Estimated by a model fitted to DFT

compound & method & remark & work of separation [J/m²] \\
\hline
hexagonal Ti$_{2}$InN(0001)/tetragonal TlInSe$_{2}$(100) junction & ML-r²SCAN+rVV10 & this method failed a lab check: work of separation & 2.31 \\
hexagonal TaSi$_{2}$(10$\bar{1}$1)/orthorhombic W$_{2}$C(010) junction & ML-r²SCAN+rVV10 & - & 4.5 \\
P4/mbm Mo3B2(100) on R-3 CaSnF6(01-12) & ML-r²SCAN+rVV10 & this method failed a lab check: work of separation & 1.76 \\
cubic NdB$_{6}$(111)/cubic YbHg(111) junction & ML-r²SCAN+rVV10 & - & 1.6 \\
cubic LaPb$_{3}$(100)/tetragonal Co$_{2}$B(101) junction & ML-r²SCAN+rVV10 & - & 2.59 \\
trigonal BaMg$_{2}$Sb$_{2}$(0001)/orthorhombic CsO(011) junction & ML-r²SCAN+rVV10 & - & 0.23 \\
hexagonal Ru$_{7}$B$_{3}$(0001)/rhombohedral SnSb$_{2}$Te$_{4}$(0001) junction & ML-r²SCAN+rVV10 & this method failed a lab check: work of separation & 2.77 \\
hexagonal WC(10$\bar{1}$1)/tetragonal Sn(100) junction & ML-r²SCAN+rVV10 & - & 2.63 \\
cubic HoTl(100)/orthorhombic Ru$_{2}$Si(010) junction & ML-r²SCAN+rVV10 & - & 3.59 \\
cubic YB$_{12}$(111)/L21 Co$_{2}$FeAl(111) junction & ML-r²SCAN+rVV10 & - & 4.89 \\
L10 NbIr(110)/defect chalcopyrite ZnIn$_{2}$Se$_{4}$(001) junction & ML-r²SCAN+rVV10 & this method failed a lab check: work of separation & 2.68 \\
fcc Al(110)/cubic GaAs(111)B junction & ML-r²SCAN+rVV10 & this method failed a lab check: work of separation & 1.55 \\
orthorhombic ZrGe$_{2}$(001)/cubic GaP(110) junction & ML-r²SCAN+rVV10 & this method failed a lab check: work of separation & 1.13 \\
orthorhombic FeP$_{2}$(101)/trigonal SrGeTeO$_{6}$(11$\bar{2}$0) junction & ML-r²SCAN+rVV10 & - & 2.01 \\
LaCrO3(110) [Pnma] covered by MgF2(101) [P42/mnm] & ML-r²SCAN+rVV10 & - & 1.33 \\
orthorhombic perovskite-structured CaTiO$_{3}$(100) covered by NiAl(110) & ML-r²SCAN+rVV10 & this method failed a lab check: a work of adhesion's change between two substrates & 1.25 \\
P63/mmc SrCuAs(10-10) on I-42d MgSiAs2(001) & ML-r²SCAN+rVV10 & - & 1.44 \\
bcc Mo(100)/orthorhombic Ti$_{9}$Se$_{2}$(100) junction & ML-r²SCAN+rVV10 & - & 5.31 \\
hexagonal Nb$_{2}$GaC(10$\bar{1}$0)/hcp Lu(0001) junction & ML-r²SCAN+rVV10 & - & 2.76 \\
MAX-phase Ti$_{2}$AlN(0001)/CrB-type NiB(110) junction & ML-r²SCAN+rVV10 & - & 4.95 \\
tetragonal Ba$_{2}$Nb$_{5}$O$_{9}$(001)/rock-salt GdSb(100) junction & ML-r²SCAN+rVV10 & - & 1.51 \\
P21/c Ca3WO6(001) on Pbca PdSe2(001) & ML-r²SCAN+rVV10 & - & 0.62 \\
cubic NbC(100)/perovskite Ti$_{3}$AlC(100) junction & ML-r²SCAN+rVV10 & - & 2.83 \\
cubic K$_{2}$O(110)/cubic CdSe(110) junction & ML-r²SCAN+rVV10 & - & 1.12 \\
hexagonal WC(10$\bar{1}$0)/orthorhombic ZnSb(010) junction & ML-r²SCAN+rVV10 & this method failed a lab check: work of separation & 1.62 \\
CsCl-type NdHg(110)/monoclinic Sc$_{2}$Si$_{2}$O$_{7}$(110) junction & ML-r²SCAN+rVV10 & this method failed a lab check: work of separation & 0.99 \\
tetragonal NbAs(103)/cubic Fe(110) junction & ML-r²SCAN+rVV10 & - & 3.43 \\
hexagonal MnSb(10$\bar{1}$0)/orthorhombic Zr$_{3}$AlN(021) junction & ML-r²SCAN+rVV10 & - & 2.33 \\
F-43m InSb(110) on R-3m RbLaSe2(10-14) & ML-r²SCAN+rVV10 & - & 0.4 \\
cubic ThN(110)/cubic Bi$_{4}$Si$_{3}$O$_{12}$(110) junction & ML-r²SCAN+rVV10 & this method failed a lab check: work of separation & 3.36 \\
hexagonal NbSe$_{2}$(0001)/C15 LuIr$_{2}$(110) junction & ML-r²SCAN+rVV10 & - & 2.09 \\
P63/mmc AlTi4N3(0001) on P63/mmc WSe2(0001) & ML-r²SCAN+rVV10 & this method failed a lab check: work of separation & 1.68 \\